# Machine-learning estimates for known or invented materials

Calculations on tetragonal Zn4Te3Se (P-4m2, No. 115) with ML-HSE06 yield a n_max − n_min of 0.006.